Estimated by a model fitted to DFT

Calculations on Cs2PtCl6(110) [Fm-3m] deposited on GeTe(110) [Fm-3m] with ML-predicted r2SCAN+rVV10 yield a work of separation per unit area of 0.24 J/m².
Calculations on ZrGe2(001) [Cmcm] deposited on BiNbO4(010) [Pnna] with ML-predicted r2SCAN+rVV10 (remark: this method failed a lab check: work of separation) yield a work of separation per unit area of 0.67 J/m².
Calculations on Ta2C(10-10) [P-3m1] deposited on NbRh3(100) [Pm-3m] with ML-predicted r2SCAN+rVV10 yield a work of separation per unit area of 5.75 J/m².
Calculations on CaMg2Bi2(0001) [P-3m1] deposited on SiO2(01-11) [P3221] with ML-predicted r2SCAN+rVV10 yield a work of separation per unit area of 1.63 J/m².